Estimates for ideal, clean interfaces

| compound | theory | remark | interfacial work of separation [J/m²] |
|---|---|---|---|
| P6_3/mmc PtSb(10-11)/Fm-3m MgS(100) interface | estimated r2SCAN+rVV10 | this method failed a lab check: work of separation | 0.8 |
| Pm-3m SrMnO3(110)/F-43m GaSb(110) interface | estimated r2SCAN+rVV10 | - | 1.1 |
| Fd-3m TiW(100) [bcc (100)]/Im-3m W(110) interface | estimated r2SCAN+rVV10 | - | 5 |
| Rh(111)/scheelite-type CaMoO4(001) interface | estimated r2SCAN+rVV10 | this method failed a lab check: a work of adhesion's change between two substrates | 1 |
| Fm-3m NdSb(100)/P-3m1 Ta2C(0001) interface | estimated r2SCAN+rVV10 | - | 2.5 |